Estimates for ideal, clean interfaces

{"formula": "bcc Ta (110)/orthorhombic ScSi (111)", "xc": "surrogate r²SCAN+rVV10", "work of separation [J/m²]": 3.58}
{"formula": "Pm-3m LaPb3(110) on Fd-3m C(110)", "xc": "surrogate r²SCAN+rVV10", "remark": "this method failed a lab check: work of separation", "work of separation [J/m²]": 2.48}
{"formula": "hexagonal Mg (0001)/tetragonal Zr3Si (100)", "xc": "surrogate r²SCAN+rVV10", "work of separation [J/m²]": 2.05}
{"formula": "tetragonal InGaP2 (100) [zincblende (110)]/orthorhombic LaGaO3 (001)", "xc": "surrogate r²SCAN+rVV10", "work of separation [J/m²]": 1.42}
{"formula": "A15 Cr3Si (111)/AuCu3-type TmIn3 (111)", "xc": "surrogate r²SCAN+rVV10", "work of separation [J/m²]": 3.22}
{"formula": "C15 ScNi2 (100)/hexagonal V2AlC (0001)", "xc": "surrogate r²SCAN+rVV10", "work of separation [J/m²]": 4.41}
{"formula": "tetragonal Bi2OS2 (001)/β-In2S3 (001)", "xc": "surrogate r²SCAN+rVV10", "work of separation [J/m²]": 0.59}
{"formula": "monoclinic Nb6C5 (110)/α-Mg3Sb2 (10-11)", "xc": "surrogate r²SCAN+rVV10", "remark": "this method failed a lab check: work of separation", "work of separation [J/m²]": 1.72}
{"formula": "P63/mmc Ta4AlC3(0001) on R-3m Bi(0001)", "xc": "surrogate r²SCAN+rVV10", "work of separation [J/m²]": 1.52}
{"formula": "I4/mmm In(101) on P63/mmc Nb4AlC3(0001)", "xc": "surrogate r²SCAN+rVV10", "work of separation [J/m²]": 3.14}
{"formula": "γ′-Cu3Al (021)/tetragonal SrAu2O4 (110)", "xc": "surrogate r²SCAN+rVV10", "remark": "this method failed a lab check: work of separation", "work of separation [J/m²]": 3.61}
{"formula": "NaTl-type LiGa (100)/tetragonal CuAu (001)", "xc": "surrogate r²SCAN+rVV10", "work of separation [J/m²]": 2.58}
{"formula": "cubic TaN (100)/cubic FeRh (100)", "xc": "surrogate r²SCAN+rVV10", "work of separation [J/m²]": 3.47}
{"formula": "orthorhombic PdGe (011)/rock-salt MgO (100)", "xc": "surrogate r²SCAN+rVV10", "remark": "this method failed a lab check: work of separation", "work of separation [J/m²]": 0.56}
{"formula": "Pa-3 MgTe2(100) on P-421m AgYTe2(001)", "xc": "surrogate r²SCAN+rVV10", "work of separation [J/m²]": 0.73}
{"formula": "tetragonal TiSb2 (110)/hexagonal VB2 (10-11)", "xc": "surrogate r²SCAN+rVV10", "work of separation [J/m²]": 2.14}
{"formula": "Pnma MoGe2(100) on Cmcm TiSi2(010)", "xc": "surrogate r²SCAN+rVV10", "work of separation [J/m²]": 3.16}
{"formula": "orthorhombic PdSi (101)/orthorhombic Pt2Ge3 (001)", "xc": "surrogate r²SCAN+rVV10", "work of separation [J/m²]": 2.23}
{"formula": "tetragonal HgCdTe2 (001) [zincblende (100)]/tetragonal Sr4P2O (001)", "xc": "surrogate r²SCAN+rVV10", "work of separation [J/m²]": 0.78}
{"formula": "hexagonal Sc2O2S (0001)/rhombohedral RbErO2 (0001)", "xc": "surrogate r²SCAN+rVV10", "work of separation [J/m²]": 0.3}
{"formula": "orthorhombic PdSi (011)/WC-type MoP (10-11)", "xc": "surrogate r²SCAN+rVV10", "work of separation [J/m²]": 2.8}
{"formula": "monoclinic TaSe3 (001)/trigonal Nd2O2S (0001)", "xc": "surrogate r²SCAN+rVV10", "remark": "this method failed a lab check: work of separation", "work of separation [J/m²]": 0.61}
{"formula": "P4/nmm AcOCl(001) on P21/c ZrO2(111)", "xc": "surrogate r²SCAN+rVV10", "work of separation [J/m²]": 0.54}
{"formula": "rock-salt InTe (111)/tetragonal SrMoO4 (112)", "xc": "surrogate r²SCAN+rVV10", "remark": "this method failed a lab check: work of separation", "work of separation [J/m²]": 0.46}